Estimated by a model fitted to DFT

Tm(0001) on Ti(0001) / ML-predicted r2SCAN+rVV10 / ideal work of separation: 3.22 J/m^2